Values estimated by a neural network for materials that may not exist (not first-principles results):

crystal, space group, functional, Drude plasma energy ħΩ_p [eV]
Al4Cu3IrY2, No. 115, ML-r2SCAN, 4.7
AsTe5Y6, No. 12, ML-r2SCAN+rVV10, 3.2
InPdZn, No. 63, ML-r2SCAN, 6.4
Ag3Sc2Zn4, No. 164, ML-r2SCAN, 4.3